A fitted model's guesses (not calculations).

Q: What does ML-r2SCAN with HSE06 band edges give for Zr vacancy in Zr3SnO8 (I-42m) (remark: further charges may be stable)?
A: The transition level above valence band (0/-1) is 1.83 eV.

Q: What does ML-r2SCAN+rVV10 give for Au$_{2}$PtSn$_{4}$ (P$\bar{3}$m1)?
A: The shear modulus is 25.0 GPa.

Q: What does ML-r2SCAN give for Nd$_{2}$Se$_{5}$Si (Pbam)?
A: The shear modulus is 35.5 GPa.

Task: estimate the ML model of a dielectric-dependent hybrid + SOC result for the Sr$_{0.5}$Pb$_{0.5}$SnO$_{3}$/Ba$_{0.5}$Sr$_{0.5}$Zr$_{0.75}$Sn$_{0.25}$O$_{3}$ heterojunction grown on CaTiO$_{3}$(001) (remark: this method failed a lab check).
Answer: hole barrier from the first layer into the second 1.16 eV